A machine-learned model estimated all of the following values to approximate the stated functional; they are not calculations or measurements. Some random noise has been added.

Note on an overlayer of NiAl(110) on Ta2C(01-11) (anti-CdI2 structure) with 2.9e14 O atoms per square centimetre at the buried interface (remark: this method has passed no lab check, and failed one on pairs that react): work of adhesion (energy per area to part the interface into relaxed surfaces, leaving the impurity where the energy is lower) with ML-predicted r2SCAN+rVV10 is 2.0 J/m2.
Method: ML-predicted HSE06; property: pairing energy (positive means attraction) for neutral defects; structure: the hafnium-ruthenium pair (Hfᵢ–Ruᵢ) in wurtzite beryllium oxide; value: 0.5 eV.
We consider a defect pair of a Pt substitutional on Ge and an interstitial Pt atom in zinc-blende GeSi (compositionally ordered alloy), for which the ML-predicted HSE06 E_bind (isolated defects minus complex) for neutral pair from neutral constituents is about 1.2 eV.
If you need the minimum segregation energy (interface minus semiconductor interior, at the most favourable site) for one B atom in an interstitial position at the a-SiO2/SiGe3(001) interface (remark: an idealized interface; a learned potential made the glass), ML-predicted r2SCAN gives -4.2 eV.
The ML-predicted r2SCAN functional places the interface segregation energy for the Hf interstitial located at the Si(001)/V2C boundary (remark: an idealized interface) at -3.3 eV.
This section concerns the H–Ta complex (H_i–Ta_Ge) in zinc-blende SiGe (ordered alloy), whose pair binding energy (energy released on pairing) for neutral defects in ML-predicted HSE06 is 1.3 eV.
Property: binding energy (positive if they attract) (between neutral defects); system: the bromine-aluminum pair (BrF–AlCa) in fluorite calcium fluoride; ML-predicted HSE06 value: 0.9 eV.
For the ScSi/Si(111) interface with the As_Si substitutional defect (remark: an idealized interface), the best-site segregation energy at the ML-predicted r2SCAN level of theory is about -1.0 eV.
Property: binding energy of the complex (neutral pair from neutral constituents, positive means attraction); system: Se on Te's site next to interstitial Cr in ZnTe (F-43m); ML-predicted HSE06 value: about 0.0 eV.
For the (Nb_{W} + Ba_{W}) complex in 2H-tungsten disulfide (No. 194), we find the ML-predicted HSE06 E_bind for neutral pair from neutral constituents (isolated defects minus complex) to be 0.4 eV.
The entry for a Pd atom occupying a Sc lattice site next to a Sb atom occupying a Sc lattice site (PdSc–SbSc) in cubic scandia records the ML-predicted HSE06 complex binding energy (positive if bound) for neutral defects as about 1.6 eV.
Going by ML-predicted r2SCAN, the interfacial work of separation (both surfaces relaxed, impurity retained by the one that binds it more strongly) for Rh(001) on HfO2(-111) (baddeleyite structure) with 9.2 Ti atoms per square nanometre between them (remark: not checked against measurements) should be about 1.62 J/m2.
